# Properties predicted by machine learning for real and hypothetical materials (not calculations)

Calculations on BiZnAs in C2/m with ML-r2SCAN+rVV10 yield an interband ε2 (1.25 eV) of 19.5.
Calculations on Ir3TaY2Si4 in P-4m2 with ML-r2SCAN yield an interband ε2 (1.25 eV) of 24.6.
With ML-r2SCAN, we obtain for SrZrGa26Ni2As29 in R-3m an interband ε2 (1.25 eV) of 5.59.
Calculations on AlCeZn14 in P4/mmm with ML-r2SCAN yield an interband ε2 (1.25 eV) of 51.8.
With ML-r2SCAN, we obtain for Pd5Ge in Cmmm an interband ε2 (1.25 eV) of 39.3.
With ML-r2SCAN, we obtain for Mg7CoSiSn8Ir4 in Pmm2 an interband ε2 (1.25 eV) of 25.3.
Calculations on AlPt2TiY in I-4m2 with ML-r2SCAN yield an interband ε2 (1.25 eV) of 22.5.
Calculations on Ba5Sb5Ge in P-6m2 with ML-r2SCAN yield an interband ε2 (1.25 eV) of 7.1.
Calculations on Pt9CoFe7Pu in Pm with ML-r2SCAN yield an interband ε2 (1.25 eV) of 33.4.
Calculations on In6P2S in P2_1/c with ML-r2SCAN yield an interband ε2 (1.25 eV) of 23.9.
Calculations on Ag7Pd2Y in I4/mmm with ML-r2SCAN yield an interband ε2 (1.25 eV) of 20.7.
Calculations on Mo2Nb4Zr5Y in R32 with ML-r2SCAN yield an interband ε2 (1.25 eV) of 39.0.
Calculations on CrAlSc2 in P6_3/mmc with ML-r2SCAN yield an interband ε2 (1.25 eV) of 24.2.
Calculations on LaPtCu4 in F-43m with ML-r2SCAN yield an interband ε2 (1.25 eV) of 20.3.
With ML-r2SCAN+rVV10, we obtain for Ba11B7PdPtRh7 in Cmcm an interband ε2 (1.25 eV) of 15.2.
With ML-r2SCAN, we obtain for Pb3AgCu20 in P2/m an interband ε2 (1.25 eV) of 23.9.
With ML-r2SCAN, we obtain for Zr4PdRh3Sr2 in P-4m2 an interband ε2 (1.25 eV) of 21.7.
With ML-r2SCAN, we obtain for SnRh5Bi6 in Immm an interband ε2 (1.25 eV) of 35.7.
With ML-r2SCAN, we obtain for Al6Sn2Pd in P-62m an interband ε2 (1.25 eV) of 50.8.
With ML-r2SCAN, we obtain for La2Pd6Ga in R-3m an interband ε2 (1.25 eV) of 16.1.
Calculations on Pt6Y2Au in P6/mmm with ML-r2SCAN yield an interband ε2 (1.25 eV) of 29.0.
Calculations on Al3PtHf3Si2 in P-62m with ML-r2SCAN yield an interband ε2 (1.25 eV) of 26.9.
With ML-r2SCAN, we obtain for InZn2Pd2Ti in P-3m1 an interband ε2 (1.25 eV) of 28.9.
Calculations on V8C5Pd3 in R-3m with ML-r2SCAN yield an interband ε2 (1.25 eV) of 39.7.
Calculations on MoIr2La3 in Cmmm with ML-r2SCAN yield an interband ε2 (1.25 eV) of 31.6.
Calculations on Zr8Sc8ZnSi16Ru7 in P-42m with ML-r2SCAN yield an interband ε2 (1.25 eV) of 25.9.
Calculations on Sn4AuPt2 in P-42m with ML-r2SCAN yield an interband ε2 (1.25 eV) of 30.2.
With ML-r2SCAN+rVV10, we obtain for LuZnCa2N in P2_1/m an interband ε2 (1.25 eV) of 14.0.
With ML-r2SCAN, we obtain for PaSi13 in Fm-3c an interband ε2 (1.25 eV) of 11.4.
Calculations on Co2SnGe in P-6m2 with ML-r2SCAN yield an interband ε2 (1.25 eV) of 23.8.
With ML-r2SCAN, we obtain for GaAuNi4 in C2/m an interband ε2 (1.25 eV) of 28.5.
Calculations on Sr2IrSbBa in P4/mmm with ML-r2SCAN yield an interband ε2 (1.25 eV) of 7.9.